amorphous Se$_{0.62}$Ge$_{0.25}$As$_{0.13}$ by ML-r2SCAN with HSE06's shift (remark: a learned potential made the glass; this method failed a lab check) → estimated Tauc bandgap E$_g$ 1.58 eV
amorphous La68Ti19Al13 oxide by ML-r2SCAN with HSE06's shift (remark: a learned potential made the glass; this method failed a lab check) → estimated Tauc bandgap E$_g$ 4.75 eV
amorphous Sn87Ta13 oxide by ML-r2SCAN with HSE06's shift (remark: a learned potential made the glass; this method failed a lab check) → estimated Tauc bandgap E$_g$ 2.76 eV
amorphous silicon magnesium boron oxynitride (Si$_{0.52}$Mg$_{0.31}$B$_{0.17}$O$_{0.905}$N$_{0.466}$) by ML-r2SCAN with HSE06's shift (remark: a learned potential made the glass; this method failed a lab check) → estimated Tauc bandgap E$_g$ 5.35 eV